Wherever a method is named below, the value is a machine-learned estimate of what it would give, not a calculation or measurement. Some random noise has been added.

Here the Eb for neutral pair from neutral constituents (energy cost of separating the pair) for Co_i-S_O in magnesium monoxide (MgO) is given by surrogate hybrid DFT (HSE06) as 1.61 eV.
Going by surrogate hybrid DFT (HSE06), the binding energy E_b (positive = bound) for neutral defects for a vacancy of Ge next to Ca on Ge's site in diamond-cubic Ge (Fd-3m) should be 2.6 eV.
Result for an interface holding 6.3 Mg atoms per square nanometre between Ga(010) and ThO2(110) (remark: not checked against measurements), surrogate DFT (r2SCAN) level, relaxed adhesion energy (work per area to split the interface, minimized over which surface keeps the impurity): 0.9 J/m^2.
Based on surrogate DFT (r2SCAN), the relaxed adhesion energy (work per area to split the interface, minimized over which surface keeps the impurity) for Mo(110) in contact with NbB(111) across an interface containing Si at a dose of 1.1e15 cm^-2 (remark: not checked against measurements) is estimated at 3.2 J/m^2.
For reference, the surrogate hybrid DFT (HSE06) pairing energy (neutral pair from neutral constituents, positive means attraction) for the Mn_Al–P_As center in aluminium arsenide (AlAs) is 0.4 eV.
Density functional theory with surrogate hybrid DFT (HSE06) puts the E_bind for neutral defects (energy cost of separating the pair) for the (Co_Ge + Zn_i) complex in zinc-blende SiGe (ordered alloy structure) at 2.0 eV.
In this work, the relaxed interfacial work of separation for a film of Cu(111) on MoO3(100) with B at 3.5 atoms per nm² at the interface (remark: this method failed a lab check: a work of adhesion's change between two substrates) at the surrogate r²SCAN+rVV10 level is 1.44 J/m^2.
According to surrogate DFT (r2SCAN), the segregation energy per dopant atom for Sn on the Si sublattice at the boundary between Si(111) and a film of PtSn (remark: an idealized interface) equals -0.8 eV.
Evaluating the best-site segregation energy (interface minus semiconductor interior) for an interface between YRh and Si(001) containing a single Al interstitial (remark: an idealized interface) with surrogate DFT (r2SCAN) gives -3.0 eV.
System: Sb(0001) on Si-terminated W5Si3(110) with a sheet density of 8.2e14 Cr atoms per cm² trapped beneath the film (remark: not checked against measurements); functional: surrogate DFT (r2SCAN); relaxed work of separation (impurity left on the energetically preferred surface): about 1.9 J/m^2.
Evaluating the complex binding energy (positive means attraction) for neutral pair from neutral constituents for a Si_{O}-Cl_{i} pair in anatase titanium(IV) oxide with surrogate hybrid DFT (HSE06) gives 3.0 eV.
Surrogate hybrid DFT (HSE06) attachment energy (one extra neutral interstitial joining a neutral cluster, positive if bound) for an interstitial Li atom attached to a cluster of two Si substituted next to a vacancy in diamond-cubic Ge (Fd-3m): 1.6 eV.
Note on substitutional Al at the Pt2Ge/Ge(111) interface (remark: an idealized interface): interface segregation energy (referenced to the dopant inside the semiconductor, negative if the best interface site attracts it) with surrogate DFT (r2SCAN) is about -1.5 eV.
The table lists the surrogate hybrid DFT (HSE06) overall cluster binding energy (all species neutral, positive when more stable than the fully separated parts) for the PSi3V cluster in diamond-cubic Ge as 1.14 eV.
In this work, the binding energy (positive if they attract) (between neutral defects) for the $\mathrm{Na_{i}}$-$\mathrm{H_{O}}$ complex in rutile SnO$_2$ at the surrogate hybrid DFT (HSE06) level is about 1.45 eV.
At the surrogate r²SCAN+rVV10 level, the work of separation after relaxation for Cu3Au(111) on tetragonal zirconia-type ZrO2(101) with C at a dose of 1.0e15 cm^-2 trapped beneath the film (remark: this method failed a lab check: a work of adhesion's change between two substrates) is 0.61 J/m^2.
For a single S interstitial at the buried interface of Ni2Ge-covered Si(110) (remark: an idealized interface), the segregation energy expected from surrogate DFT (r2SCAN) is -1.9 eV.
Based on surrogate DFT (r2SCAN), the relaxed separation energy per unit area for Re(0001) on MoSi2(001) with N impurities at 4.2e14 cm⁻² between them (remark: not checked against measurements) is estimated at 2.5 J/m^2.
